Provenance: each value below was estimated by a machine-learned model emulating the named method, and none was calculated or measured. Some random noise has been added.

For the binding energy (energy released when two neutral defects form a neutral pair) for an added Ti atom on top of the layer next to a vacancy on the S sublattice in monolayer MoS2, the ML-HSE06 value is 2.89 eV.
Method: ML-HSE06; property: neutral-state binding energy; structure: an interstitial Al atom and substitutional Pd on the Mo site side by side in bulk 2H-MoS2; value: 2.5 eV.
For the binding energy (separated minus paired, all defects neutral) for interstitial Pd and substitutional As on the O site on neighbouring sites in monoclinic HfO2, the ML-HSE06 value is about 4.31 eV.
The pair dissociation energy (energy needed to split the neutral pair into isolated neutral defects) obtained with ML-HSE06 for a single Y atom replacing Al and the Fe_i defect side by side in α-Al2O3 is 0.7 eV.
In ML-HSE06, the binding energy associated with the Mo_i defect adjacent to one Te atom in place of a host O atom in polar orthorhombic HfO2 (remark: all defects neutral) is about 1.0 eV.
[ML-HSE06] The pair binding strength (energy by which the neutral pair lies below its separate neutral constituents) for interstitial Zr immediately neighbouring a single C interstitial in SiC (F-43m) is 2.4 eV.
Going by ML-HSE06, the defect-pair binding energy (all species neutral, positive for attraction) for Sc at an interstitial site immediately neighbouring H at an interstitial site in rutile TiO2 should be about 0.1 eV.
The binding energy (separated minus paired, all defects neutral) for a single Fe interstitial directly beside a single Sc atom replacing Ti in SrTiO3, according to ML-HSE06, is 3.15 eV.
